Machine-learning estimates for real and hypothetical materials (not calculations):

ML-r²SCAN+rVV10 gives Ti5Se4(110) [I4/m] on top of Ti2AlC(0001) [P6_3/mmc] a work function of Ti5Se4 minus that of Ti2AlC of -1.15 eV.
ML-r²SCAN, against HSE06's band edges predicts that the H_i defect in KPS in No. 62 has a depth of the defect's deepest level from the nearer band edge of 1.17 eV.